A fitted model's guesses for materials that may not exist:

Ga4PdO7 (C2/m) | ML-DFT-r2SCAN | predicted smallest direct gap 1.16 eV
Ba4MgTeS8 (Cmmm) | ML-DFT-HSE06 | predicted smallest direct gap 1.45 eV
SrB2TeO6 (R-3) | ML-r²SCAN+U | predicted smallest direct gap 3.59 eV
Tl3CeBi2Se6 (C2/m) | ML-DFT-HSE06 | predicted smallest direct gap 1.44 eV
GaBO3 (R-3c) | ML-DFT-r2SCAN | predicted smallest direct gap 5.20 eV
ruthenium diphosphide (RuP2) (Pnnm) | ML-DFT-r2SCAN | predicted smallest direct gap 1.12 eV
InAlTe3 (P21/c) | ML-DFT-HSE06 | predicted smallest direct gap 1.57 eV
RbHgSb (C2/m) | ML-DFT-HSE06 | predicted smallest direct gap 0.59 eV
MgHg2Se3 (Pban) | ML-DFT-HSE06 | predicted smallest direct gap 1.29 eV
C17H9Cl2SeO3Sn (P-1) | ML-DFT-HSE06 | predicted smallest direct gap 2.23 eV
BaLaCoO4 (P21) | ML-DFT-r2SCAN | predicted smallest direct gap 0.85 eV
AcBi2AuO6 (P-1) | ML-DFT-r2SCAN | predicted smallest direct gap 1.78 eV
CuZn2SeO6 (P1) | ML-DFT-HSE06 | predicted smallest direct gap 3.17 eV
FeClF2 (Cmcm) | ML-DFT-HSE06 | predicted smallest direct gap 3.00 eV
Tl2Ce2PaS6 (C2) | ML-r²SCAN+rVV10 | predicted smallest direct gap 0.47 eV
Ag3CoCl6 (P21/c) | ML-r²SCAN+U | predicted smallest direct gap 0.60 eV